{"compound": "ML BiOBr/NiTe₂ interface", "method": "ML-r2SCAN+rVV10 with HSE06 band edges", "remark": "this method failed a lab check", "barrier height Φ_Bn [eV]": -0.15}
{"compound": "ML WSSe (Se side down)/Al(100) interface", "method": "ML-r2SCAN+rVV10 with HSE06 band edges", "remark": "this method failed a lab check", "barrier height Φ_Bn [eV]": 1.07}
{"compound": "ML WSi₂N₄/TaC(100) interface", "method": "ML-r2SCAN+rVV10 with HSE06 band edges", "remark": "this method failed a lab check", "barrier height Φ_Bn [eV]": 0.39}
{"compound": "ML HfS₂/Rh(110) interface", "method": "ML-r2SCAN+rVV10 with HSE06 band edges", "remark": "this method failed a lab check", "barrier height Φ_Bn [eV]": 0.57}